Ca3SbCl3 [Pm-3m], interstitial Sb, in the growth that favours it most | ML-r2SCAN+rVV10 with HSE06 band edges (remark: further charges may be stable) | formation energy with Fermi level in mid gap: 2.50 eV
GdOH [R-3m, rhombohedral], H_O center, under the most favorable growth conditions for the defect | ML-r2SCAN with HSE06 band edges (remark: further charges may be stable) | formation energy with Fermi level in mid gap: 0.17 eV